Estimated by a model fitted to DFT

Pnma NiGe (101)/Fm$\bar{3}$m Ac (111) interface by surrogate r2SCAN+rVV10 => separation work 2.78 J/m²
R$\bar{3}$m Bi$_{2}$Te$_{2}$Se (0001)/P$\bar{3}$m1 BaMg$_{2}$P$_{2}$ (0001) interface by surrogate r2SCAN+rVV10 => separation work 0.55 J/m²
Cmcm V$_{2}$B$_{3}$ (010)/Pnma LaLuO$_{3}$ (100) interface by surrogate r2SCAN+rVV10 (remark: this method failed a lab check: work of separation) => separation work 2.03 J/m²
P6/mmm SrAg5(10-10) on Cmcm SnSe(111) by surrogate r2SCAN+rVV10 (remark: this method failed a lab check: work of separation) => separation work 1.26 J/m²
MgF$_{2}$ (100)/Mg (0001) interface by surrogate r2SCAN+rVV10 (remark: this method failed a lab check: a work of adhesion's change between two substrates) => ideal work of separation (W$_{sep}$) 0.3 J/m²
Fm$\bar{3}$m Pd (111)/R$\bar{3}$m Bi$_{2}$Se$_{3}$ (0001) interface by surrogate r2SCAN+rVV10 (remark: this method failed a lab check: work of separation) => separation work 1.41 J/m²
Pm-3m YMg(100) on Pm-3m NiAl(110) by surrogate r2SCAN+rVV10 => separation work 2.61 J/m²
N-ended Ti$_{3}$AlN (001)/CuPd (110) interface by surrogate r2SCAN+rVV10 (remark: this method has passed no lab check, and failed one on pairs that react) => ideal work of separation (W$_{sep}$) 3.25 J/m²
I4/mmm TaNi$_{2}$ (001)/P6$_{3}$/mmc Re (10$\bar{1}$0) interface by surrogate r2SCAN+rVV10 => separation work 5.1 J/m²
P6$_{3}$/mmc Tm (0001)/Fm$\bar{3}$m NaCl (100) interface by surrogate r2SCAN+rVV10 (remark: this method failed a lab check: work of separation) => separation work 0.5 J/m²
Ibam Ti$_{6}$Ge$_{5}$ (010)/I4/m Hf$_{5}$Te$_{4}$ (100) interface by surrogate r2SCAN+rVV10 => separation work 0.99 J/m²
P4/mbm Hf$_{3}$Ge$_{2}$ (110)/Fddd Sc$_{2}$Te$_{3}$ (001) interface by surrogate r2SCAN+rVV10 (remark: this method failed a lab check: work of separation) => separation work 1.46 J/m²
P4/mbm Ta$_{3}$B$_{2}$ (100)/I4/mmm Ba$_{2}$ZnN$_{2}$ (101) interface by surrogate r2SCAN+rVV10 (remark: this method failed a lab check: work of separation) => separation work 1.68 J/m²
Pm$\bar{3}$m ScRh$_{3}$ (110)/F$\bar{4}$3m GaAs (110) interface by surrogate r2SCAN+rVV10 (remark: this method failed a lab check: work of separation) => separation work 3.09 J/m²
Pm-3m Pd3Sn(100) on P63/mmc CuScO2(11-22) by surrogate r2SCAN+rVV10 (remark: this method failed a lab check: work of separation) => separation work 1.84 J/m²
P4mm BaTiO3(100) on Cmcm AgCuS(010) by surrogate r2SCAN+rVV10 => separation work 0.55 J/m²
Pnma Ru2Si(010) on Pbcn MgTe2O5(001) by surrogate r2SCAN+rVV10 (remark: this method failed a lab check: work of separation) => separation work 1 J/m²
P6$_{3}$/mcm Nb$_{5}$N$_{6}$ (10$\bar{1}$2)/I4/mmm NbGa$_{3}$ (101) interface by surrogate r2SCAN+rVV10 => separation work 2.61 J/m²
I4/mmm NbPd$_{3}$ (112)/Pnma ZrGe (010) interface by surrogate r2SCAN+rVV10 => separation work 3.25 J/m²
I4/mcm Fe$_{2}$B (211)/C2/m TaTe$_{2}$ (20$\bar{1}$) interface by surrogate r2SCAN+rVV10 => separation work 1.02 J/m²
Ca(001) on Ga-ended Ti2GaC(0001) (211 MAX structure) by surrogate r2SCAN+rVV10 (remark: this method has passed no lab check, and failed one on pairs that react) => ideal work of separation (W$_{sep}$) 1.94 J/m²
Pnnm FeAs$_{2}$ (001)/Pmn2$_{1}$ Cu$_{2}$MgSiSe$_{4}$ (010) interface by surrogate r2SCAN+rVV10 => separation work 0.84 J/m²
Pm$\bar{3}$m BaSnO$_{3}$ (100)/Fm$\bar{3}$m CaF$_{2}$ (110) interface by surrogate r2SCAN+rVV10 => separation work 0.99 J/m²
Fd$\bar{3}$m NdMg$_{2}$ (111)/P6/mmm YGa$_{2}$ (0001) interface by surrogate r2SCAN+rVV10 => separation work 2.31 J/m²